Rough figures, taken from calculations and perturbed at random

approximate r2SCAN run on HfO2, interstitially diffusing Br [-1], polar orthorhombic (remark: In r2SCAN a form with the displaced host atom further from the guest, or the host further rearranged, lies up to 0.3 eV below the lowest compact form) finished: activation energy for migration (along [0 0 1]) = 1.38 eV
approximate HSE06 run on InGaZnO4 in P2/m, tungsten at an indium site beside substitutional gallium on the zinc sublattice, an ordered alloy finished: transition level above valence band (+3/+2) = 2.49 eV
approximate HSE06 run on 2H-MoS2 in P63/mmc, nearest-neighbor pair of a vacant S site and Nb in place of one Mo atom finished: binding energy of the -1 complex = 0.11 eV
approximate HSE06 run on α-Al2O3, aluminum vacancy (remark: v_Al can rearrange into a lower defect) finished: 0/-1 level below the conduction band minimum = 6.95 eV
approximate HSE06 run on wurtzite GaN, Sc_Ga-N_i pair finished: complex binding energy for total charge -1 = 0.83 eV
approximate HSE06 run on monoclinic ZrO2, substitutional C on the O site paired with the Sc_Zr substitutional defect at nearest-neighbour distance (remark: C_O(+6) may not be converged) finished: binding energy (positive if they attract) (C_O(+6) + Sc_Zr(-1) → C_O–Sc_Zr(+5)) = 1.4 eV
approximate HSE06 run on tetragonal SrTiO3, one H atom in an interstitial position and the Ti monovacancy on neighbouring sites (remark: sensitive to the host's soft mode; the perfect host can distort, which the reference lacks; v_Ti can rearrange into a lower defect) finished: binding energy (positive if they attract) (v_Ti(-4) + H_i(+1) → v_Ti–H_i(-3)) = 1.64 eV
approximate HSE06 run on silicon, one B atom in place of a host Si atom immediately neighbouring B occupying one Si site finished: neutral-state association energy = -0.53 eV
approximate HSE06 run on cubic BN, first-neighbour pair formed by the S-on-N substitution and one C atom in place of a host B atom (remark: C_B–S_N(-2) can rearrange into a lower defect; C_B–S_N(-2) has rearranged away from the named sites; C_B–S_N can rearrange into a lower defect) finished: energy lowering upon pairing, C_B(-1) + S_N(+1) + 2 e⁻ → C_B–S_N(-2) = 2.28 eV
approximate HSE06 run on rhombohedral LaAlO3 in R-3c, vacancy of La next to a vacancy of O finished: reaction energy gain for v_La(-2) + v_O(+2) → v_La–v_O(0) = 0.85 eV
approximate r2SCAN run on SiC, interstitially diffusing Mg [+2], 3C finished: migration barrier (in all three dimensions) = 2.96 eV
approximate HSE06 run on wurtzite AlN in P63mc, Hf_Al substitutional defect and the V_N defect side by side finished: binding energy (positive if they attract) (Hf_Al(+1) + v_N(+1) → Hf_Al–v_N(+2)) = -0.74 eV